To the reader: each result here is what a machine-learned model estimates the named functional would give, not a calculation or measurement. Some random noise has been added.

With estimated DFT-HSE06, the binding energy of the complex (> 0 is attractive) for neutral pair from neutral constituents for the Zn<sub>Sn</sub>–H<sub>O</sub> complex in tetragonal SnO is about 1.3 eV.
What does estimated DFT-HSE06 give for the total binding energy (energy released on assembling the neutral cluster from isolated neutral defects) of a dopant-vacancy complex of composition N2Mg2V in diamond-cubic Ge (Fd-3m)? 4.63 eV.
Turning to the complex formed by Hf incorporated on the Ge sublattice and vanadium in an interstitial position in zinc-blende SiGe (an ordered alloy), the estimated DFT-HSE06 pairing energy (neutral pair from neutral constituents, > 0 is attractive) amounts to 1.06 eV.
Within estimated DFT-r2SCAN, the interfacial work of separation for the Mo(110)-on-AlPO4(10-12) interface carrying an amount of Cl equivalent to 0.83 ML (remark: not checked against measurements) comes to about 0.0 J/m².
Q: What is the estimated r²SCAN+rVV10 relaxed work of adhesion for the Al(111)/MoSi2(001) junction incorporating O at a coverage of 0.42 ML (remark: this method has passed no lab check, and failed one on pairs that react)? A: about 1.90 J/m².
Our estimated DFT-HSE06 estimate of the complex binding energy (> 0 is attractive) for neutral defects for a native W interstitial next to a substitutional Bi impurity at the Se site in 2H-WSe2 is 0.5 eV.
